Calculated results with some random noise added

With approximate HSE06, we obtain for a N vacancy in c-BN (remark: v_N can rearrange into a lower defect) a ε(+3/+2) above the valence band maximum of 0.28 eV. Calculations on Be on Si's site next to Ti on Si's site in 4H-SiC with approximate HSE06 yield a binding energy (positive if they attract) (Fermi level at the valence band's top) of 0.23 eV. Calculations on a vacant zinc site beside nitrogen on the oxygen site in crystalline InGaZnO4, with Ga and Zn ordered in rows with approximate HSE06 (remark: the host may rearrange around N_O–v_Zn(+5); N_O–v_Zn(+5) may not be converged; N_O–v_Zn(+3) can rearrange into a lower defect; the host may rearrange around N_O–v_Zn(+3); N_O–v_Zn can rearrange into a lower defect) yield a E_C − ε(+5/+3) of 2.13 eV. With approximate HSE06, we obtain for La substituting for Hf directly beside Sc substituting for Hf in HfZrO4 (Pc) (an ordered alloy) (remark: the host may rearrange around La_Hf–Sc_Hf(+2); the host may rearrange around La_Hf(+2); the host may rearrange around Sc_Hf(+1)) a binding energy at E_F = the host's own trapped hole's level of 1.28 eV. Calculations on Li at an interstitial site adjacent to B at a site normally held by Ga in zinc-blende GaAs with approximate HSE06 yield a charge-neutral pair binding energy of -0.05 eV. Calculations on the N_O substitutional defect and a single Zn vacancy on neighbouring sites in wurtzite ZnO with approximate HSE06 (remark: N_O–v_Zn(+3) can rearrange into a lower defect; N_O–v_Zn can rearrange into a lower defect; the host may rearrange around N_O(+3)) yield an association energy for N_O(+3) + v_Zn(0) → N_O–v_Zn(+3) of 5.41 eV. Calculations on the 1NN complex of one O atom in an interstitial position with a single Al atom replacing Si in diamond cubic Si with approximate HSE06 yield a binding energy associated with Al_Si(-1) + O_i(0) → Al_Si–O_i(-1) of 0.27 eV. Calculations on Li at a Ga site beside F on the O site in monoclinic Ga2O3 with approximate HSE06 yield a transition level above valence band (+1/0) of 1.22 eV. Calculations on a Hf_Al substitution in α-Al2O3 (R-3c) with approximate HSE06 yield a E(0/-1) − E_VBM of 7.45 eV. With approximate r2SCAN, we obtain for Zr hopping via vacancies in Ta (Im-3m) (bcc, on Ta's site, paired with a vacancy of Ta) a diffusion barrier (in all three dimensions) of 0.71 eV. With approximate HSE06, we obtain for Ge interstitial carrying total charge +4 in tetragonal SrTiO3 a migration barrier (in all three dimensions) of 1.21 eV. Calculations on the V_O-V_O complex in o-HfO2 (Pca21) with approximate HSE06 yield a defect-pair binding energy for v_O(-1) + v_O(-1) → v_O–v_O(-2) of 0.96 eV. With approximate HSE06, we obtain for the +2 state of S_O + V_O complex in TiO2 (P42/mnm) (rutile) a migration barrier (within the (0 0 1) plane) of 1.46 eV. Calculations on the Be_Al-Mg_Al pair in wurtzite AlN with approximate HSE06 yield a position of the +1/0 level above the VBM of -0.52 eV. With approximate HSE06, we obtain for Mg replacing an In atom in bixbyite In2O3 (remark: the host may rearrange around Mg_In(+1)) a transition level above valence band (+1/0) of 0.39 eV. Calculations on Ti on Mo's site next to a vacancy of S in 2H-MoS2 (P63/mmc) with approximate HSE06 yield a binding energy (positive if they attract) (Ti_Mo(-1) + v_S(0) → Ti_Mo–v_S(-1)) of 0.2 eV. With approximate HSE06, we obtain for P substituting for Ge paired with an extra, interstitial H atom in germanium a charge-neutral pair binding energy of 0.96 eV. Calculations on the +2 state of diffusing W interstitials in GaN (P63mc) (wurtzite, unpaired electrons: 2) with approximate r2SCAN yield an activation energy for migration (within the (0 0 1) plane) of 1.06 eV. With approximate HSE06, we obtain for a complex of O in place of one Se atom and P in place of one Se atom in 2H-WSe2 (P63/mmc) a complex binding energy with E_F at the valence band's top of 0.22 eV. Calculations on S at a site normally held by O with the Li_i defect as its nearest neighbour in α-quartz SiO2 (P3221) with approximate HSE06 (remark: S_O–Li_i(+1) is lower with its parts further apart) yield a fixed-charge binding energy for S_O(0) + Li_i(+1) → S_O–Li_i(+1) of -1.01 eV. With approximate HSE06, we obtain for Ta_Sn + V_Sn complex with charge -3 in SnO2 (rutile) a hopping barrier for long-range diffusion (along [0 0 1]) of 3.64 eV. Calculations on the Ag interstitial with charge +1 in Si3N4 (β-phase) with approximate r2SCAN yield a kinetic barrier to long-range diffusion (along [0 0 1]) of 0.26 eV. Calculations on the nearest-neighbour configuration of the V_O defect and the O monovacancy in hexagonal La2O3 (P-3m1) with approximate HSE06 yield a 0/-1 level relative to the VBM of 4.93 eV. Calculations on the -2 state of the Si_In–V_In complex in InP (zinc-blende) with approximate r2SCAN yield a rate-limiting migration barrier (in all three dimensions) of 3.08 eV.